Crystal & Theory & Remark & Work per unit area to separate the interface without relaxation [J/m²] \\
\hline
film of largely disordered LuNb on a-Al2O3, with 2 interfacial O atoms per nm² & ML-DFT-r2SCAN & a learned potential made the glass & 4.14 \\
crystalline Y on amorphous HfSiO4 & ML-DFT-r2SCAN & a learned potential made the glass & 3.64 \\
film of In3Bi on a-HfO2, with 4.5 interfacial O atoms per nm² & ML-DFT-r2SCAN & a learned potential made the glass & 2.41 \\
film of crystalline Cr3Pt on a-HfO2 & ML-DFT-r2SCAN & a learned potential made the glass & 2.98 \\
film of PtBa on a-ZrO2 & ML-DFT-r2SCAN & a learned potential made the glass & 2.00 \\
film of VHf on a-HfO2 & ML-DFT-r2SCAN & a learned potential made the glass & 3.92 \\
film of IrMg on a-HfO2 & ML-DFT-r2SCAN & a learned potential made the glass & 2.73 \\
crystalline HfAlC2 on amorphous SiO2 & ML-DFT-r2SCAN & a learned potential made the glass & 2.16 \\